# Values estimated by a neural network for materials that may not exist

amorphous Al$_{2}$O$_{3}$/La$_{2}$O$_{3}$-doped SiO$_{2}$ (4.3 mol% Al$_{2}$O$_{3}$ and 3.2 mol% La$_{2}$O$_{3}$) by ML-r2SCAN+rVV10 (remark: a learned potential made the glass) → ΔE_form -3.04 eV atom⁻¹
a-Mg18.9Si15.3Sc8.6Y2.3O32.9N22 by an ML model of a learned potential → mass density 3.23 g/cm³
BMo3WC2O (R-3) by ML-DFT-r2SCAN → predicted VBM–CBM gap 0.00 eV
P63/mmc PtSn(10-10) on Fm-3m CaS(100) by ML-r2SCAN+rVV10 with HSE06 band edges (remark: this method failed a lab check) → barrier height ΦBn 1.29 eV
In0.125Al0.4375Ga0.4375N/Al0.0625Ga0.9375N on GaN(0001) by ML-HSE06+SOC (remark: this method failed a lab check) → valence band offset ΔEv (positive if lower in Al0.0625Ga0.9375N) -0.09 eV
CoGaAl2 (P42/mnm) by ML-DFT-r2SCAN → formation enthalpy -0.28 eV atom⁻¹
a-P15.7Si15.1O69.3 by ML-r2SCAN+rVV10 (remark: a learned potential made the glass) → mass density 2.41 g/cm³
Ge2SiS6 (C2/c), (100) surface by ML-r2SCAN+rVV10 → surface energy γ 0.34 J/m^2